crystal  symmetry  system  method  remark  result
Hf5Mo4Si2  Cmmm  (100) surface  ML-DFT (r2SCAN)  -  electron work function 3.99 eV
Bi3O4Cl  C2/c  interstitial O  ML-r2SCAN with HSE06 band edges  further charges may be stable  charge-state transition level (−1/0) referenced to the VBM 1.50 eV
Ca11B4N3F25  P4  -  ML-hybrid DFT (HSE06)  -  predicted band gap E$_{g}$ 5.57 eV
Ti$_{3}$Sn$_{7}$O$_{20}$  Cmmm  H interstitial defect ($\mathrm{H_{i}}$)  ML-DD-RSH-CAM  further charges may be stable  charge-state transition level (0/+1) referenced to the VBM 3.75 eV
NiAlTe  Pnma  -  ML-r2SCAN, quasi-harmonic to first order  -  mean linear thermal expansion coefficient at room temperature from r2SCAN 13.7 ppm/K
Cr (110) deposited on HfSiO$_{4}$ (100)  -  -  ML-r2SCAN+rVV10  this method failed a lab check  work of interfacial separation per unit area 1.45 J/m²
Y$_{6}$Pt$_{2}$C  R$\bar{3}$  -  ML-DFT (r2SCAN)  -  bulk modulus B$_{0}$ 70 GPa
SrCa$_{3}$Ir$_{2}$O$_{2}$F$_{12}$  Pma2  -  ML-hybrid DFT (HSE06)  without LO-TO splitting  highest phonon wavenumber at q = 0 (without LO–TO splitting) 807 1/cm
Hf3Re on amorphous HfO2  -  -  ML-DFT (r2SCAN)  a learned potential made the glass  rigid work of separation 3.70 J/m²
RbAsF4·2H2O  C2/c  (100) surface, from the bulk band edges  ML-hybrid DFT (HSE06)  -  ionization potential (IP) 7.69 eV
Ba2SiSe3S  P21  -  ML-r2SCAN+rVV10  -  modulus of elasticity in shear 16.7 GPa
Fe$_{3}$In  Fm$\bar{3}$m  -  ML-r2SCAN, quasi-harmonic to first order  -  mean linear thermal expansion coefficient at room temperature from r2SCAN 16.8 ppm/K